{"compound": "Ca8Ga2Sn", "space_group": "No. 12", "method": "ML-r2SCAN meta-GGA", "unscreened plasma energy of free electrons [eV]": 1.93}